Machine-learning estimates, not calculations

| Compound | Symmetry | Case | Theory | Remark | Result |
|---|---|---|---|---|---|
| rutile GeO2 | P42/mnm | Ag substituting for Ge and substitutional Sr on the Ge site on neighbouring sites | ML-predicted HSE06 | - | binding energy of the pair in charge state -2 0.87 eV |
| HfZrO4 | Pc | Na_Zr substitution next to an extra, interstitial C atom, an ordered alloy | ML-predicted HSE06 | - | binding energy (positive if they attract) (Na_Zr(-3) + C_i(0) → Na_Zr–C_i(-3)) 0.76 eV |
| 4H-SiC | P63mc | complex of a single Co interstitial and substitutional Be on the Si site at nearest-neighbour separation | ML-HSE06 | - | binding energy (Fermi level at mid-gap) 2.16 eV |
| wurtzite GaN | - | As on Ga's site next to S on N's site | ML-estimated HSE06 | - | binding energy evaluated at the conduction band's bottom 0.57 eV |
| monoclinic HfO2 | P21/c | B_Hf substitutional defect and F occupying one O site on neighbouring sites | surrogate HSE06 | shallow levels aren't counted | transition level for -1/-2 relative to the VBM 5.17 eV |
| diamond (C) | - | Cu at an interstitial site immediately neighbouring Al on the C sublattice | ML-HSE06 | - | binding energy of the neutral pair 4.29 eV |
| α-Al2O3 | - | C_Al-Fe_Al pair | ML-predicted HSE06 | shallow levels aren't counted | 0/-1 transition level relative to the CBM (downward) 3.15 eV |
| bixbyite In2O3 | - | S in place of one O atom beside Al in place of one In atom | ML-estimated HSE06 | - | binding energy for Al_In(0) + S_O(0) → Al_In–S_O(0) 0.32 eV |
| rutile SnO2 | - | first-neighbour pair formed by the Mg_Sn substitutional defect and a single H interstitial | ML-HSE06 | - | charge-conserving binding energy for Mg_Sn(0) + H_i(+1) → Mg_Sn–H_i(+1) 0.78 eV |
| zircon-type ZrSiO4 | - | Be on Zr's site next to S on O's site | surrogate HSE06 | - | binding energy (positive if they attract) (Be_Zr(-2) + S_O(+2) → Be_Zr–S_O(0)) 3.27 eV |
| Ge | - | complex of a vanadium interstitial defect and a lithium interstitial defect | surrogate HSE06 | shallow levels aren't counted | ε(0/1+) − Ev 0.61 eV |
| baddeleyite (ZrO2) | - | Al_Zr-V_Zr complex | surrogate HSE06 | shallow levels aren't counted | ε(-1/-3) above the valence band maximum 2.06 eV |
| hexagonal La2O3 | - | C_La-Sn_La pair | estimated HSE06 | shallow levels aren't counted | ε(-4/-6) referenced to the valence band edge 4.54 eV |
| α-quartz SiO2 | - | single I atom replacing O and one Cu atom in an interstitial position side by side | ML-estimated HSE06 | - | neutral binding energy 3.29 eV |
| β-Si3N4 | - | nearest-neighbour configuration of Si on the N sublattice and K at a site normally held by Si | surrogate HSE06 | - | neutral complex dissociation energy 7.07 eV |
| wurtzite ZnO | - | complex of a Cr atom at an interstitial site and an extra, interstitial Zn atom | ML-HSE06 | - | pair binding energy at total charge +2 0.66 eV |
| wurtzite AlN | - | B_Al-O_N complex | ML-HSE06 | - | energy released by the reaction B_Al(0) + O_N(+1) → B_Al–O_N(+1) 0.73 eV |
| Y2O3 | - | Na interstitial [+1], bixbyite | ML-r2SCAN | - | migration enthalpy 1.27 eV |
| h-BN | - | tin atom occupying a boron site beside boron on the nitrogen site | ML-estimated HSE06 | shallow levels aren't counted | thermodynamic charge transition level (+3/+1) from the valence band 0.17 eV |
| zinc-blende GaSb | F-43m | Zn on Ga's site next to interstitial Co | estimated HSE06 | - | fixed-charge binding energy for Zn_Ga(-1) + Co_i(+1) → Zn_Ga–Co_i(0) 0.36 eV |
| molybdenite (MoS2) | P63/mmc | P_S substitution beside a Mn_Mo substitution | ML-HSE06 | shallow levels aren't counted | 0/-1 level, VBM-referenced 0.99 eV |
| c-Si | - | interstitial Ni with the Co_i defect as its nearest neighbour | estimated HSE06 | - | binding energy (positive if they attract) (between neutral defects) 0.18 eV |
| Ga2O3 | C2/m | migration of interstitial W, β-phase, charge +2 | ML-estimated HSE06 | - | migration barrier 1.26 eV |